{"compound": "Mo2N", "space_group": "P63/mmc", "system": "neutral N vacancy, N-rich", "method": "ML-DFT-r2SCAN", "formation energy [eV]": 1.91}
{"compound": "copper gallium telluride Cu3GaTe4", "space_group": "R3m", "system": "V_Te[0], Te-rich", "method": "ML-r2SCAN+rVV10", "formation energy [eV]": 1.55}
{"compound": "ScInS3", "space_group": "C2/m", "system": "neutral S vacancy, S-rich", "method": "ML-r2SCAN+rVV10", "formation energy [eV]": 2.07}
{"compound": "Nd2Pd2Sn", "space_group": "C2/c", "system": "neutral Sn vacancy, Sn-rich", "method": "ML-DFT-r2SCAN", "formation energy [eV]": 2.81}
{"compound": "gallium(III) nitride", "space_group": "F-43m", "system": "V_N[0], N-rich", "method": "ML-DFT-r2SCAN", "formation energy [eV]": 4.01}
{"compound": "strontium magnesium nickel oxide Sr3Mg5Ni3O14", "space_group": "C2/c", "system": "V_O[0], O-rich", "method": "ML-DFT-r2SCAN", "formation energy [eV]": 1.41}
{"compound": "intermetallic YIr2", "space_group": "Fd-3m", "system": "V_Ir[0], Ir-rich", "method": "ML-DFT-r2SCAN", "formation energy [eV]": 2.45}
{"compound": "BaSr11Si10Sn", "space_group": "Imm2", "system": "neutral Sn vacancy, Sn-rich", "method": "ML-DFT-r2SCAN", "formation energy [eV]": 2.26}
{"compound": "vanadium niobium oxide VNbO5", "space_group": "Pnma", "system": "v_O[0], O-rich", "method": "ML-DFT-r2SCAN", "formation energy [eV]": 3.78}
{"compound": "zirconium oxide Zr6O7", "space_group": "C2/m", "system": "V_O[0], O-rich", "method": "ML-DFT-r2SCAN", "formation energy [eV]": 5.61}
{"compound": "Hf3AlC2", "space_group": "P63/mmc", "system": "neutral C vacancy, C-rich", "method": "ML-DFT-r2SCAN", "formation energy [eV]": 3.16}
{"compound": "lead gallium sulfide Pb2Ga2S5", "space_group": "Pbca", "system": "V_S[0], S-rich", "method": "ML-r2SCAN+rVV10", "formation energy [eV]": 2.33}
{"compound": "Cu2GeN2", "space_group": "I-42d", "system": "V_N[0], N-rich", "method": "ML-DFT-r2SCAN", "formation energy [eV]": 1.14}
{"compound": "intermetallic Ca2SnFe7", "space_group": "P-4m2", "system": "V_Fe[0], Fe-rich", "method": "ML-DFT-r2SCAN", "formation energy [eV]": 0.67}
{"compound": "cesium magnesium zinc phosphide CsMg2Zn2P3", "space_group": "Pmmm", "system": "V_Mg[0], Mg-rich", "method": "ML-r2SCAN+rVV10", "formation energy [eV]": 3.19}
{"compound": "strontium calcium titanium oxide SrCaTi2O6", "space_group": "P1", "system": "V_Ti[0], Ti-rich", "method": "ML-r2SCAN+U", "formation energy [eV]": 13.62}
{"compound": "SB12", "space_group": "Fm-3m", "system": "V_B[0], B-rich", "method": "ML-DFT-r2SCAN", "formation energy [eV]": 3.29}
{"compound": "scandium chromium sulfide ScCr3S6", "space_group": "P21/m", "system": "V_Sc[0], Sc-rich", "method": "ML-r2SCAN+rVV10", "formation energy [eV]": 6.56}
{"compound": "tau7-Fe2Al3Si3", "system": "V_Si[0], Si-rich", "method": "ML-DFT-r2SCAN", "formation energy [eV]": 1.04}
{"compound": "hafnium nickel phosphide HfNi3P2", "space_group": "C2/m", "system": "V_Hf[0], Hf-rich", "method": "ML-DFT-r2SCAN", "formation energy [eV]": 3.15}
{"compound": "gamma-lithium orthothiophosphate", "system": "V_Li[0], Li-rich", "method": "ML-DFT-r2SCAN", "formation energy [eV]": 3.96}
{"compound": "Sc5Al6Cu6W3N21", "space_group": "P-3m1", "system": "V_N[0], N-rich", "method": "ML-DFT-r2SCAN", "formation energy [eV]": 0.05}
{"compound": "zirconium vanadium carbide Zr2VC3", "space_group": "P-3m1", "system": "v_C[0], C-rich", "method": "ML-DFT-r2SCAN", "formation energy [eV]": -0.03}
{"compound": "silver plutonium oxide Ag2PuO4", "space_group": "Pbcm", "system": "V_O[0], O-rich", "method": "ML-r2SCAN+U", "formation energy [eV]": 2.02}